# Learned estimates of DFT results for known or invented materials (not simulated directly)

| Compound | Functional | Remark | Young's modulus [GPa] |
|---|---|---|---|
| melt-quenched amorphous In–Ta–Se (44 at.% In, 34 at.% Ta and 22 at.% Se) | ML-r2SCAN+rVV10 | a learned potential made the glass | 62 |
| melt-quenched amorphous AlHfON (21 at.% Al, 17.9 at.% Hf, 48.2 at.% O and 12.8 at.% N) | ML-r2SCAN+rVV10 | a learned potential made the glass | 163 |
| melt-quenched amorphous Ba–Si–Te (23 at.% Ba, 44 at.% Si and 33 at.% Te) | ML-r2SCAN+rVV10 | a learned potential made the glass | 31.7 |
| melt-quenched amorphous Te–S (15 at.% Te and 85 at.% S) | ML-r2SCAN+rVV10 | a learned potential made the glass | 11.4 |
| a-Ni–Ta–W–Co (68 at.% Ni, 17 at.% Ta, 10 at.% W and 5 at.% Co) | ML-r2SCAN meta-GGA | a learned potential made the glass; the modulus is about 15% above a fully relaxed glass's | 152 |
| melt-quenched amorphous In–Ge–Te–Se (13 at.% In, 21 at.% Ge, 9 at.% Te and 57 at.% Se) | ML-r2SCAN+rVV10 | a learned potential made the glass | 21.4 |
| amorphous Si59B36Al5 oxynitride with 64% N | ML-r2SCAN+rVV10 | a learned potential made the glass | 157 |
| melt-quenched amorphous gallium aluminum tungsten tin oxide (Al/(Ga+Al+W+Sn) = 0.24, W/(Ga+Al+W+Sn) = 0.13, Sn/(Ga+Al+W+Sn) = 0.08) | ML-r2SCAN+rVV10 | a learned potential made the glass | 102 |
| melt-quenched amorphous silicon bismuth hafnium oxide (Bi/(Si+Bi+Hf) = 0.42, Hf/(Si+Bi+Hf) = 0.07) | ML-r2SCAN+rVV10 | a learned potential made the glass | 59 |
| amorphous Ti oxynitride with 38% N | ML-r2SCAN+rVV10 | a learned potential made the glass | 159 |
| melt-quenched amorphous B–N (14 at.% B and 86 at.% N) | ML-r2SCAN meta-GGA | a learned potential made the glass; the modulus is about 15% above a fully relaxed glass's | 45.6 |
| melt-quenched amorphous barium hafnium lead lanthanum oxide (Hf/(Ba+Hf+Pb+La) = 0.19, Pb/(Ba+Hf+Pb+La) = 0.18, La/(Ba+Hf+Pb+La) = 0.12) | ML-r2SCAN+rVV10 | a learned potential made the glass | 47.9 |
| melt-quenched amorphous Si0.5C0.291N0.209:H (14 at.% H, 2.388 g/cc) | ML-r2SCAN+rVV10 | a learned potential made the glass | 176 |
| melt-quenched amorphous As–Te–Se (6 at.% As, 9 at.% Te and 85 at.% Se) | ML-r2SCAN+rVV10 | a learned potential made the glass | 12.6 |
| amorphous Sr60P22O10H8 at 2.764 g/cm³ | ML-r2SCAN+rVV10 | a learned potential made the glass | 55 |
| melt-quenched amorphous NbHfON (19.2 at.% Nb, 14.5 at.% Hf, 45.1 at.% O and 21.2 at.% N) | ML-r2SCAN+rVV10 | a learned potential made the glass | 138 |
| melt-quenched amorphous aluminum tellurium hafnium oxide (Te/(Al+Te+Hf) = 0.1, Hf/(Al+Te+Hf) = 0.06) | ML-r2SCAN+rVV10 | a learned potential made the glass | 147 |
| melt-quenched amorphous HfAlSiON (24.4 at.% Hf, 5.7 at.% Al, 5.3 at.% Si, 58.2 at.% O and 6.5 at.% N) | ML-r2SCAN+rVV10 | a learned potential made the glass | 144 |
| melt-quenched amorphous tellurium titanium lanthanum germanium oxide (Ti/(Te+Ti+La+Ge) = 0.24, La/(Te+Ti+La+Ge) = 0.11, Ge/(Te+Ti+La+Ge) = 0.08) | ML-r2SCAN+rVV10 | a learned potential made the glass | 57 |
| melt-quenched amorphous Sn–Pb–S (38 at.% Sn, 18 at.% Pb and 44 at.% S) | ML-r2SCAN+rVV10 | a learned potential made the glass | 29.9 |
| amorphous As17Ag2P81 | ML-r2SCAN+rVV10 | a learned potential made the glass | 33.5 |
| melt-quenched amorphous silicon aluminum strontium oxide (Al/(Si+Al+Sr) = 0.23, Sr/(Si+Al+Sr) = 0.11) | ML-r2SCAN+rVV10 | a learned potential made the glass | 71 |
| melt-quenched amorphous Ge–Te–Se (46 at.% Ge, 39 at.% Te and 15 at.% Se) | ML-r2SCAN+rVV10 | a learned potential made the glass | 27.3 |
| melt-quenched amorphous Ge–As–Te–Se (27 at.% Ge, 33 at.% As, 21 at.% Te and 19 at.% Se) | ML-r2SCAN+rVV10 | a learned potential made the glass | 25.4 |